Calculated results with some random noise added

Formula; Space group; Case; Theory; Result
crystalline InGaZnO4, with Ga and Zn ordered in rows; -; Li on Zn's site next to a vacancy of Zn; approximate HSE06; pair binding energy at total charge -3 -1.32 eV
C-type Y2O3; -; substitutional Hf on the Y site next to substitutional Si on the Y site; approximate HSE06; pair binding energy at total charge -1 0.78 eV
monoclinic HfO2; -; vacant O site as a nearest neighbour of Sc occupying one Hf site; approximate HSE06; +2/+1 ionization level above the VBM 0.33 eV
Sc2O3; Ia-3; -3 state of Ga_Sc bound to a nearest-neighbour Sc vacancy, bixbyite; approximate r2SCAN; migration barrier (in all three dimensions) 1.63 eV